Estimated by a model fitted to DFT

Formula & Symmetry & Case & Theory & Remark & Result \\
\hline
germanium & - & B–F complex (B_Ge–F_Ge) & estimated HSE06 & shallow levels aren't counted & (0/-) charge transition level above the VBM 0.67 eV \\
gallium monoarsenide & - & Sn–Na complex (Sn_Ga–Naᵢ) & ML-predicted HSE06 & shallow levels aren't counted & (2+/0) charge transition level above the VBM 1.21 eV \\
baddeleyite-type hafnium(IV) oxide & - & Mn–vacancy complex (Mn_Hf–V_O) & ML-estimated HSE06 & shallow levels aren't counted & (0/-) charge transition level above the VBM 4.13 eV \\
bixbyite diindium trioxide & No. 206 & P–Li complex (P_O–Liᵢ) & ML-HSE06 & shallow levels aren't counted & (6+/4+) charge transition level above the VBM 1.06 eV \\
α-quartz silicon(IV) oxide & - & N–Na complex (N_O–Na_Si) & ML-predicted HSE06 & shallow levels aren't counted & (0/-) charge transition level above the VBM 2.79 eV \\
rhombohedral lanthanum aluminium oxide & - & vacancy–Mn complex (V_O–Mnᵢ) & ML-HSE06 & shallow levels aren't counted & (+/0) charge transition level above the VBM 4.14 eV \\
wurtzite AlN & P63mc & Ca on Al's site next to Sn on Al's site & ML-estimated HSE06 & shallow levels aren't counted & (+/0) charge transition level above the VBM 0.66 eV \\
sapphire (aluminum(III) oxide) & - & Li–Sb complex (Li_Al–Sb_Al) & surrogate HSE06 & shallow levels aren't counted & (0/2-) charge transition level above the VBM 5.48 eV \\
molybdenite (moly disulfide) & No. 194 & F–Zn complex (F_S–Zn_Mo) & ML-predicted HSE06 & shallow levels aren't counted & (-/2-) charge transition level above the VBM 0.76 eV \\
4H-carborundum & - & Sc–F complex (Sc_C–Fᵢ) & ML-estimated HSE06 & shallow levels aren't counted & (-/2-) charge transition level above the VBM 2.46 eV \\
HfSiO4 & I41/amd & F on O's site next to Nb on Si's site & estimated HSE06 & shallow levels aren't counted & (3-/4-) charge transition level above the VBM 7.21 eV \\
indium monophosphide & - & C–O complex (C_In–O_P) & ML-HSE06 & shallow levels aren't counted & (+/0) charge transition level above the VBM 0.85 eV \\